Machine-learning estimates, not calculations

| Formula | Functional | Remark | Work of separation per unit area [J/m2] |
|---|---|---|---|
| cubic Nb₃Pt(100)/hexagonal Nb₃Te₄(101̄0) stack | ML-r2SCAN+rVV10 | - | 2.33 |
| Pm-3m TbZn(110) on Fm-3m Cu(111) | ML-r2SCAN+rVV10 | - | 2.78 |
| orthorhombic YSi(111)/NiAs-type RhTe(101̄0) stack | ML-r2SCAN+rVV10 | - | 1.63 |
| monoclinic Ta₂Te₃(201̄)/tetragonal Sr₄As₂O(001) stack | ML-r2SCAN+rVV10 | this method failed a lab check: work of separation | 0.63 |
| rhombohedral Bi(011̄2)/α-Ta(100) stack | ML-r2SCAN+rVV10 | - | 2.98 |
| β-MoTe₂(001)/orthorhombic YGe(001) stack | ML-r2SCAN+rVV10 | - | 0.86 |
| P42/mnm GeO2(100) on P4/nmm SrHCl(001) | ML-r2SCAN+rVV10 | - | 0.29 |
| monoclinic HfTe₃(001)/L10 MnPt(001) stack | ML-r2SCAN+rVV10 | - | 1.96 |